Neither calculated nor measured, every value below is a machine-learned model's estimate of what the named method would find. Some random noise has been added.

The work of separation after relaxation for the NiAl(110)/Si-terminated FeSi-structured CoSi(111) interface with 11.3 B atoms per square nanometre (remark: not checked against measurements), according to ML-predicted r2SCAN, is about 2.29 J/m2.
For an overlayer of Ir(111) on B-type pentoxide-structured Nb2O5(110) with 9.5e14 Cl atoms per square centimetre at the buried interface (remark: not checked against measurements), the work of separation after relaxation at the ML-predicted r2SCAN level of theory is 0.2 J/m2.
The relaxed work of separation (cost per unit area of detaching the film, with the impurity on the more favourable face) obtained with ML-predicted r2SCAN for the CuAu(101)/TiSi2(111) (C54 type) boundary decorated with an amount of O equivalent to 0.60 ML (remark: not checked against measurements) is about 0.49 J/m2.
Method: ML-predicted r2SCAN; property: work of separation; structure: an interface holding 5.9e14 C atoms per square centimetre between In(101) and rock salt-structured TiN(110) (remark: not checked against measurements); value: 1.2 J/m2.
If ML-predicted r2SCAN is used for a layer of Ag(001) on a substrate of ZrO2(101) (tetragonal zirconia type) with 5.9 atoms/nm² of S sandwiched between them (remark: not checked against measurements), the resulting impurity-modified work of separation is 0.21 J/m2.
Here the relaxed separation energy per unit area for the V(110)-on-orthorhombic perovskite-structured LaInO3(100) interface carrying 0.62 ML of P (remark: not checked against measurements) is given by ML-predicted r2SCAN as 0.94 J/m2.
For the Ir(111)/rock salt-structured SrO(110) junction incorporating 1.2e15 atoms/cm² of Zr (remark: not checked against measurements), ML-predicted r2SCAN gives the relaxed work of separation (impurity left on the energetically preferred surface) as 1.8 J/m2.
The ML-predicted r²SCAN+rVV10 work of separation after relaxation for the In(101)-on-rock salt-structured ZrC(001) interface carrying 1.2e15 F atoms per square centimetre (remark: this method has passed no lab check, and failed one on pairs that react) is about 1.5 J/m2.
With ML-predicted r²SCAN+rVV10, the relaxed work of separation (cost per unit area of detaching the film, with the impurity on the more favourable face) for FeB-structured TiB(210) coated with Ti(0001), with Mg at 1/2 monolayer coverage at the boundary (remark: this method has passed no lab check, and failed one on pairs that react) is 3.0 J/m2.
Next is Ni(111) in contact with Si3N4(0001) (α-silicon nitride type) across an interface containing Cl at a dose of 7.7e14 cm^-2 (remark: not checked against measurements), where ML-predicted r2SCAN puts the relaxed separation work at about 0.17 J/m2.
For a system consisting of the Au(001)/Fe2P-structured Pd2Si(0001) boundary decorated with C at 8.3 atoms per nm² (remark: not checked against measurements), the ML-predicted r2SCAN work of separation after relaxation is 0.93 J/m2.
The table lists the ML-predicted r²SCAN+rVV10 relaxed work of separation (impurity left on the energetically preferred surface) for a layer of Pt(001) on a substrate of X1 oxyorthosilicate-structured La2SiO5(100) with Mg at a coverage of 0.62 ML sandwiched between them (remark: this method failed a lab check: a work of adhesion's change between two substrates) as about 1.92 J/m2.
Next is Ag(111) in contact with GeO2(101) (rutile type) across an interface containing Cl at an areal density of 6.5 nm^-2 (remark: this method failed a lab check: a work of adhesion's change between two substrates), where ML-predicted r²SCAN+rVV10 puts the work of separation (relaxed separated slabs minus the joined interface, per unit area, with the impurity on its preferred side) at 0.21 J/m2.
ML-predicted r2SCAN predicts the relaxed work of separation (impurity left on the energetically preferred surface) for Nb(110) on rutile-structured MgF2(101) with P impurities at 8.5e14 cm⁻² between them (remark: not checked against measurements) to be about 0.1 J/m2.
